Surrogate-model predictions for known or invented materials (not simulated directly)

ML-r2SCAN+rVV10 run on YCuNiSe7 (space group C2/m) finished: bulk modulus B = 42.1 GPa